Formula, Symmetry, Case, Functional, Remark, Result
CdGa2Se4, I-4, (101) surface, ML-r²SCAN+rVV10, -, ionization energy 6.0 eV
In2ZnRh, P4_2/mnm, (210) surface, ML-r2SCAN meta-GGA, -, E_vac − EF 4.2 eV
"junction between Ba0.5Sr0.5Ti0.5Ge0.5O3 and KTaO3, pseudomorphic on Ba0.5Pb0.5Hf0.25Sn0.75O3(001)", -, -, an ML model of a dielectric-dependent hybrid+SOC, this method failed a lab check, conduction band lineup (KTaO3 measured from Ba0.5Sr0.5Ti0.5Ge0.5O3) -0.6 eV
Fe2Tl, P6/mmm, -, ML-r2SCAN meta-GGA, -, formation energy from the elements 0.3 eV/atom
CaAsAu, R-3m, "neutral Au vacancy (VAu), Au-rich limit", ML-r2SCAN meta-GGA, -, formation energy 0.5 eV
In2BeCs2Te8Se, P1, -, ML-r²SCAN and r²SCAN+rVV10, -, static dielectric constant ε0 12
SrSnIrO6, P-31c, (0001) surface, an ML model of the study of adsorption in HSE06+D4 (starting from r²SCAN's structures), -, E_ads of OH (HSE06+D4) 1.5 eV
Zn4S3Cl2, Pmn2_1, (010) surface, ML-r²SCAN+rVV10, -, specific surface energy 0.3 J/m²
NaNi33Au2Zn22GaGe5, Amm2, (100) surface, ML-RPBE, -, ΔE_ads(CO) at the RPBE level -1.3 eV
PbSO4, Pbcm, (100) surface, ML-r2SCAN meta-GGA, -, E_ads of H2O (r2SCAN) -0.8 eV
amorphous Sb44Se32S24, -, -, ML-r2SCAN meta-GGA, a learned potential made the glass, static relative permittivity εr 27
F-43m BP(110) on Pn-3m SiC2N4(110), -, -, ML-r²SCAN+rVV10 with HSE06 band edges, -, valence band lineup (BP measured from SiC2N4) 1.7 eV
ZnAu, Pnma, (210) surface, ML-r²SCAN+rVV10, -, specific surface energy 1.1 J/m²
trigonal Si3N4 (10-10) contacted by ScSe (100), -, -, ML-r²SCAN+rVV10 with HSE06 band edges, this method failed a lab check, ΦBn 3.5 eV
PbCa2F6, P-6, -, ML-r2SCAN meta-GGA, without LO-TO splitting, ω_max(Γ) 382 cm⁻¹
amorphous S33Si9Se58, -, -, ML-r²SCAN+D3, a learned potential made the glass, formation energy per atom -0.1 eV/atom
Ca2ZnP2, Ibam, at 300 K, ML-r²SCAN+rVV10, -, κ_lat without phonon-isotope scattering 3 W/m-K
Zn6ZrSi2O12, R-3m, -, ML-DD-RSH-CAM with spin-orbit coupling, -, predicted energy band gap 5.7 eV
amorphous Y67Si33 oxynitride with 33% N, -, -, ML-r²SCAN+rVV10, a learned potential made the glass, formation energy per atom -2.9 eV/atom
Nb3P4Se7, I-42m, -, ML-r²SCAN+rVV10, -, formation energy from the elements -0.6 eV/atom
Nb2NaRb3O8, P-3m1, "neutral O vacancy (VO), O-rich limit", ML-r²SCANh, -, formation energy 0.5 eV
"glassy Ta–Zr–Ti–O (17.1 at.% Ta, 8.2 at.% Zr, 5.2 at.% Ti and 69.5 at.% O)", -, -, ML-r²SCAN with HSE06's shift, a learned potential made the glass; this method failed a lab check, predicted Tauc-plot optical bandgap 4.5 eV
HfZr3U3PaC8, P-62m, -, ML-r2SCAN meta-GGA, -, bulk modulus B0 192 GPa
Cu5Co13O24, Cm, -, ML-r²SCAN+U, -, me* 9 m_0